Machine-learning estimates, not calculations

We ran ML-predicted HSE06 on Mn occupying one Zr site as a nearest neighbour of substitutional As on the Zr site in monoclinic ZrO2 and found that its binding energy for all-neutral constituents is 1.86 eV. We ran surrogate HSE06 on an interstitial vanadium atom complexed with an interstitial Co atom in c-silicon and found that its E$_b$ (isolated defects minus complex) for (Co$_{\mathrm{i}}$–vanadium$_{\mathrm{i}}$)$^{0}$ formed from Co$_{\mathrm{i}}^{0}$ + vanadium$_{\mathrm{i}}^{0}$ is 0.93 eV. When one P atom in place of a host Ga atom adjacent to C occupying one Ga site in wurtzite GaN is calculated with surrogate HSE06, the binding energy (positive if they attract) (C_Ga(+1) + P_Ga(0) → C_Ga–P_Ga(+1)) is 1.58 eV. When one Si atom in place of a host As atom adjacent to interstitial Fe in cubic BAs (F-43m) is calculated with estimated HSE06, the equilibrium binding energy at the conduction band's bottom is 0.21 eV. When the first-neighbour pair formed by the F_P substitutional defect and the O-on-P substitution in zinc-blende GaP is calculated with ML-estimated HSE06, the binding energy, neutral complex from neutral partners is 0.94 eV. When a nearest-neighbor pair of a Cu interstitial and a Cl_O substitution in sinoite (Si2N2O) is calculated with ML-predicted HSE06 (remark: shallow levels aren't counted), the ε(0/-2) referenced to the valence band edge is 5.66 eV. When the 1NN complex of substitutional P on the C site with an extra Cu atom between lattice sites in diamond is calculated with ML-HSE06 (remark: shallow levels aren't counted), the +2/+1 level relative to the VBM is 1.96 eV. When a complex of one Li atom in place of a host Ti atom and B occupying one Sr site at nearest-neighbour separation in tetragonal SrTiO3 (I4/mcm) is calculated with ML-predicted HSE06, the complex binding energy, B_Sr(+1) + Li_Ti(-1) → B_Sr–Li_Ti(0) is 0.59 eV. When an interstitial N atom adjacent to the As-on-Ce substitution in ceria (CeO2) (Fm-3m) is calculated with surrogate HSE06, the energy lowering upon pairing, As_Ce(+1) + N_i(+2) → As_Ce–N_i(+3) is 0.84 eV. We ran surrogate HSE06 on Sb atom at an interstitial site in the +1 charge state in LaAlO3 (R-3c) (rhombohedral) and found that its activation energy for migration is 1.11 eV. We ran ML-estimated HSE06 on the Zn-on-Al substitution immediately neighbouring substitutional Ga on the N site in w-AlN and found that its binding energy of the -1 complex is 0.48 eV. We ran ML-predicted HSE06 on the As_In-C_O pair in bixbyite In2O3 and found that its binding energy associated with As_In(+2) + C_O(+2) → As_In–C_O(+4) is 1.54 eV. When a single Hf vacancy in the first coordination shell of In at a site normally held by Hf in monoclinic HfO2 is calculated with surrogate HSE06, the equilibrium binding energy at the conduction band's bottom is -0.66 eV. When the +2 state of Ti interstitial in wurtzite ZnO is calculated with surrogate r2SCAN, the activation energy for migration is 1.06 eV. When diffusing Mn interstitials in the +2 charge state in SiGe, ordered as zinc blende (the real alloy is random) is calculated with ML-estimated r2SCAN, the migration enthalpy is 0.74 eV. When Lu at a site normally held by B and the Ni_i defect side by side in BN (F-43m) is calculated with ML-predicted HSE06, the binding energy (positive if they attract) (Fermi level at the valence band's top) is 0.4 eV.